Surrogate-model predictions

{"compound": "tetragonal PdHg(111) grown on tetragonal FePt(101)", "method": "ML-estimated r2SCAN+rVV10", "work of separation (WoS) [J/m2]": 2.61}
{"compound": "cubic ZrRu(111) grown on trigonal Pr2O2S(0001)", "method": "ML-estimated r2SCAN+rVV10", "remark": "this method failed a lab check: work of separation", "work of separation (WoS) [J/m2]": 1.94}
{"compound": "CsCl-type TbZn(110) grown on trigonal SrMg2N2(0001)", "method": "ML-estimated r2SCAN+rVV10", "remark": "this method failed a lab check: work of separation", "work of separation (WoS) [J/m2]": 1.48}
{"compound": "I41/amd WB(001) on Im-3m V(111)", "method": "ML-estimated r2SCAN+rVV10", "work of separation (WoS) [J/m2]": 4.87}
{"compound": "Fd-3m Ti2C(100) on Fm-3m SrS(100)", "method": "ML-estimated r2SCAN+rVV10", "remark": "this method failed a lab check: work of separation", "work of separation (WoS) [J/m2]": 0.96}
{"compound": "CsCl-type NdHg(110) grown on hexagonal BaAg5(11-21)", "method": "ML-estimated r2SCAN+rVV10", "work of separation (WoS) [J/m2]": 1.62}
{"compound": "hexagonal HfB2(0001) grown on SiC(111)A [F-43m]", "method": "ML-estimated r2SCAN+rVV10", "remark": "this method failed a lab check: work of separation", "work of separation (WoS) [J/m2]": 5.33}
{"compound": "hexagonal Re(10-10) grown on tetragonal Cu2HgSiTe4(110)", "method": "ML-estimated r2SCAN+rVV10", "remark": "this method failed a lab check: work of separation", "work of separation (WoS) [J/m2]": 2.51}
{"compound": "body-centered tetragonal In(101) grown on cubic HfRu(110)", "method": "ML-estimated r2SCAN+rVV10", "work of separation (WoS) [J/m2]": 2.65}
{"compound": "Sb(0001) on top of WSi-ended W5Si3-structured W5Si3(110)", "method": "ML-estimated r2SCAN+rVV10", "remark": "this method has passed no lab check, and failed one on pairs that react", "interfacial cleavage energy [J/m2]": 2.21}
{"compound": "α-Pa(110) grown on hexagonal Hf5Al3N(0001)", "method": "ML-estimated r2SCAN+rVV10", "work of separation (WoS) [J/m2]": 4.05}
{"compound": "fluorite-type NiSi2(110) grown on trigonal Ge2Sb2Te5(0001)", "method": "ML-estimated r2SCAN+rVV10", "remark": "this method failed a lab check: work of separation", "work of separation (WoS) [J/m2]": 0.45}
{"compound": "Cd(0001) on TaN(10−11) (ε-TaN structure)", "method": "ML-estimated r2SCAN+rVV10", "remark": "this method has passed no lab check, and failed one on pairs that react", "interfacial cleavage energy [J/m2]": 1.6}
{"compound": "Pm-3m TmTl(111) on P41212 Ti5Si4(100)", "method": "ML-estimated r2SCAN+rVV10", "work of separation (WoS) [J/m2]": 2.61}
{"compound": "C15 NdPt2(110) grown on tetragonal Zr3Te(110)", "method": "ML-estimated r2SCAN+rVV10", "work of separation (WoS) [J/m2]": 4.16}
{"compound": "CoAl(110) on WO2(111) (tugarinovite structure)", "method": "ML-estimated r2SCAN+rVV10", "remark": "this method has passed no lab check, and failed one on pairs that react", "interfacial cleavage energy [J/m2]": 2.12}